Estimates, from a fitted model

# ML-estimated band gap energy [electron-volts]; ML-estimated formation energy [eV/atom]; ML-estimated thermal conductivity [W/(m K)]; ML-estimated hardness [GPa]; ML-estimated bulk modulus B [GPa]
K4PbCl6 = 4.34, -1.9, 0.69, 0.384, 16.3
ISbSn = 1.05, -0.27, 1.87, 0.87, 26.9
Cs2HgGeS4 = 2.94, -0.9, 0.54, 1.03, 20.1
BeZnTe2 = 2.68, -0.51, 11.4, 2.76, 56
Dy0.06La2.94InGe0.5S7 = 2.54, -1.9, 0.92, 3.52, 60
Sn0.36Sr0.64Te = 1.28, -1.3, 0.79, 1.52, 34.8
In0.06Ga0.94N = 3.03, -0.67, 42.9, 15.0, 191
Li1.88Ag0.12TiTeO6 = 3.10, -2.2, 2.81, 6.0, 113
K0.8Ag1.2TiCu2Se4 = 1.55, -0.73, 0.66, 2.35, 34.3
GaAg2BiSe4 = 0.95, -0.37, 0.370, 1.16, 46.1
CrSI = 1.23, -0.75, 3.57, 2.21, 18.7
In0.6Cr0.4SiTe3 = 0.45, -0.32, 0.76, 1.75, 32.3
PbS0.97Se0.03 = 0.43, -0.50, 1.79, 0.64, 53
Cs2Fe17Ag3S28 = 0.59, -0.60, 2.46, 2.55, 46.9
K2H9C6Se4NO2 = 2.52, -0.32, 1.17, 1.30, 11.4
rubidium tetrachloropalladate (Rb2PdCl4) = 1.94, -1.6, 1.15, 0.75, 13.6
Sr2Nb2S7 = 1.38, -1.6, 0.78, 2.30, 51
AlAs0.2P0.8 = 2.25, -0.78, 23.9, 7.0, 86
NaSc(BrO3)4 (P-1) = 5.00, -0.64, 1.37, 2.58, 25.9
RbNa12GdSn4Se16 = 2.02, -1.1, 0.78, 1.21, 23.1
Gd2CBr2 = 0.46, -1.5, 2.82, 2.68, 35.8
C2H6Cd0.9Mg0.1 = 4.45, 0.01, 2.14, 1.28, 11.5
Mn2SSe = 2.92, -0.9, 3.27, 1.67, 52
FeSb0.64As1.36 = 0.14, -0.22, 6.1, 6.0, 108
Bi2Se2O (P4/nmm) = 0.64, -0.66, 1.12, 1.24, 62
Ag2Ni0.96Co0.04GeS4 = 1.56, -0.35, 0.65, 2.25, 59
In1.8Cu0.27Se2.73 = 1.16, -0.60, 1.90, 1.97, 35.8
KYTiO4 (P4/nmm) = 3.91, -3.3, 2.42, 5.7, 106
PrGeScO5 = 5.11, -3.2, 2.95, 7.4, 127
Zn0.951Cu0.0141Te0.95S0.05 = 2.19, -0.61, 5.7, 1.39, 51
Cs2SnBr0.5Cl5.5 = 4.21, -1.8, 0.64, 0.72, 10.6
Na0.05BaS4Cu1.95Ge = 2.53, -1.0, 0.92, 3.65, 63